Ag2CdSTe3Ti in Cm, #8, aluminum substitutional on titanium by ML-HSE06 hybrid DFT (remark: further charges may be stable) => transition level above valence band (0/-1) 0.07 eV
InGa3N4 in P3m1, Mg on Ga's site by ML-r²SCAN with HSE06 band edges (remark: further charges may be stable) => transition level above valence band (0/-1) 0.11 eV